Pnma Sb2S3(100) on C2/m As2Te3(001) was studied in ML-r2SCAN+rVV10 (remark: this method failed a lab check), where its W_sep equals 0.26 J/m2.
titanium carbide (100) on top of zinc aluminate (100) was studied in ML-r2SCAN+rVV10 (remark: this method failed a lab check), where its W_sep equals 1.85 J/m2.
zirconium diselenide (0001) on top of t-ZrO2 (101) was studied in ML-r2SCAN+rVV10 (remark: this method failed a lab check), where its W_sep equals 0.41 J/m2.
molybdenum phosphide (10-11) on top of Ti3Ge4 (20-1) [C2/m] was studied in ML-r2SCAN+rVV10 (remark: this method failed a lab check), where its W_sep equals 3.12 J/m2.
cobalt disulfide (100) on top of indium fluoride (10-14) was studied in ML-r2SCAN+rVV10 (remark: this method failed a lab check), where its W_sep equals 0.93 J/m2.
Within ML-r2SCAN+rVV10, magnesium telluride (10-10) on top of titanium carbide (100) (remark: this method failed a lab check) is found to have a W_sep of 0.69 J/m2.
Within ML-r2SCAN+rVV10, nickel arsenide (10-10) on top of phosphorus (010) (remark: this method failed a lab check) is found to have a W_sep of 0.42 J/m2.
cubic gallium nitride (110) on top of ScAlCO (01-12) was studied in ML-r2SCAN+rVV10 (remark: this method failed a lab check), where its W_sep equals 1.59 J/m2.
Within ML-r2SCAN+rVV10, Pm-3m YMg(100) on P63/mmc BaAgP(11-20), fit 4 (remark: this method failed a lab check) is found to have a W_sep of 1.78 J/m2.
hafnium (10-11) on top of lanthanum phosphide (100) was studied in ML-r2SCAN+rVV10 (remark: this method failed a lab check), where its W_sep equals 2.32 J/m2.
platinum (111) on top of tantalum carbide (100) was studied in ML-r2SCAN+rVV10 (remark: this method failed a lab check), where its W_sep equals 3.42 J/m2.
lead selenide (111) on top of MgPd (111), fit 2 was studied in ML-r2SCAN+rVV10 (remark: this method failed a lab check), where its W_sep equals 1.42 J/m2.
trimolybdenum silicide (111) on top of barium iodide (001) was studied in ML-r2SCAN+rVV10 (remark: this method failed a lab check), where its W_sep equals 1.08 J/m2.
Within ML-r2SCAN+rVV10, Fm-3m VN(100) on Pnna GeAsSe(001) (remark: this method failed a lab check) is found to have a W_sep of 0.58 J/m2.
HfMo2 (100) on top of copper dialuminide (101) was studied in ML-r2SCAN+rVV10 (remark: this method failed a lab check), where its W_sep equals 4.12 J/m2.
digallium pentatelluride (100) on top of copper monotelluride (001) was studied in ML-r2SCAN+rVV10 (remark: this method failed a lab check), where its W_sep equals 0.23 J/m2.
Within ML-r2SCAN+rVV10, dicalcium stannide (100) on top of boron arsenide (110) (remark: this method failed a lab check) is found to have a W_sep of 1.07 J/m2.
lanthanum monoselenide (100) on top of rhombohedral copper aluminum oxide (01-12) was studied in ML-r2SCAN+rVV10 (remark: this method failed a lab check), where its W_sep equals 0.85 J/m2.
Within ML-r2SCAN+rVV10, P41212 SiO2(100) on P42/mnm TiO2(100) (remark: this method failed a lab check) is found to have a W_sep of 2.40 J/m2.
P21/m MoTe2(001) on Fm-3m Rh(111) was studied in ML-r2SCAN+rVV10 (remark: this method failed a lab check), where its W_sep equals 1.81 J/m2.
Within ML-r2SCAN+rVV10, Fm-3m Cs2SnCl6(110) on Cmcm Ta3N5(001) (remark: this method failed a lab check) is found to have a W_sep of 0.37 J/m2.
Hf5Si3 (0001) on top of magnesium antimonate (100) was studied in ML-r2SCAN+rVV10 (remark: this method failed a lab check), where its W_sep equals 5.11 J/m2.
Within ML-r2SCAN+rVV10, Fm-3m VN(100) on P63/mmc MnTe(10-12) (remark: this method failed a lab check) is found to have a W_sep of 0.78 J/m2.
R-3m SrSn2As2(0001) on F-43m LiAlGe(110) was studied in ML-r2SCAN+rVV10 (remark: this method failed a lab check), where its W_sep equals 0.56 J/m2.